ML estimates for possibly hypothetical materials (not first-principles results)

a-SiO₂/(B,Mo)Ox/a-HfO₂ (B:Mo = 75:25 in the interlayer) by ML-DFT-r2SCAN (remark: a learned potential made the glass; this method failed a lab check; the HfO2 is largely crystalline) -> threshold-voltage change (ΔVTH) -0.20 V
a-SiO₂/(Sc,Te)Ox/a-HfO₂ (Sc:Te = 50:50 in the interlayer) by ML-DFT-r2SCAN (remark: a learned potential made the glass; this method failed a lab check; the HfO2 is largely crystalline) -> threshold-voltage change (ΔVTH) -0.48 V
amorphous SiO2/HfO2 with an oxide layer of 50% Nb and 50% Eu by ML-DFT-r2SCAN (remark: a learned potential made the glass; this method failed a lab check; the HfO2 is largely crystalline) -> threshold-voltage change (ΔVTH) -0.23 V
amorphous SiO2/HfO2 with an oxide layer of 50% Eu and 50% W by ML-DFT-r2SCAN (remark: a learned potential made the glass; this method failed a lab check; the HfO2 is largely crystalline) -> threshold-voltage change (ΔVTH) -0.29 V
a-SiO₂/(Y,Mo)Ox/a-HfO₂ (Y:Mo = 75:25 in the interlayer) by ML-DFT-r2SCAN (remark: a learned potential made the glass; this method failed a lab check; the HfO2 is largely crystalline) -> threshold-voltage change (ΔVTH) -0.32 V
a-SiO₂/(Th,Pm)Ox/a-HfO₂ (Th:Pm = 75:25 in the interlayer) by ML-DFT-r2SCAN (remark: a learned potential made the glass; this method failed a lab check; the HfO2 is largely crystalline) -> threshold-voltage change (ΔVTH) -0.42 V
amorphous SiO2/HfO2 with an oxide layer of 75% Nd and 25% Yb by ML-DFT-r2SCAN (remark: a learned potential made the glass; this method failed a lab check; the HfO2 is largely crystalline) -> threshold-voltage change (ΔVTH) -0.51 V
a-SiO₂/(Yb,Al)Ox/a-HfO₂ (Yb:Al = 75:25 in the interlayer) by ML-DFT-r2SCAN (remark: a learned potential made the glass; this method failed a lab check; the HfO2 is largely crystalline) -> threshold-voltage change (ΔVTH) -0.19 V
amorphous SiO2/HfO2 with an oxide layer of 75% V and 25% P by ML-DFT-r2SCAN (remark: a learned potential made the glass; this method failed a lab check; the HfO2 is largely crystalline) -> threshold-voltage change (ΔVTH) -0.30 V
amorphous SiO2/HfO2 with an oxide layer of 50% B and 50% P by ML-DFT-r2SCAN (remark: a learned potential made the glass; this method failed a lab check; the HfO2 is largely crystalline) -> threshold-voltage change (ΔVTH) -0.36 V
a-SiO₂/(Dy,Mo)Ox/a-HfO₂ (Dy:Mo = 50:50 in the interlayer) by ML-DFT-r2SCAN (remark: a learned potential made the glass; this method failed a lab check; the HfO2 is largely crystalline) -> threshold-voltage change (ΔVTH) -0.24 V
a-SiO₂/(Ho,Yb)Ox/a-HfO₂ (Ho:Yb = 75:25 in the interlayer) by ML-DFT-r2SCAN (remark: a learned potential made the glass; this method failed a lab check; the HfO2 is largely crystalline) -> threshold-voltage change (ΔVTH) -0.34 V